These calculated values have been blurred a little, so none is exact

Calculations on a defect pair of an Al atom occupying a Ga lattice site and a Mg atom occupying a Ga lattice site (AlGa–MgGa) in monoclinic Ga2O3 with approximate HSE06 yield an association energy for Al_Ga[0] + Mg_Ga[+1] -> (Al_Ga-Mg_Ga)[+1] (energy released on pairing) of 0.14 eV.